Machine-learning estimates, not calculations

Task: estimate the estimated r2SCAN result for Mo migration by the interstitial mechanism in SiC (F-43m) (3C, charge +2).
Answer: migration barrier 2.58 eV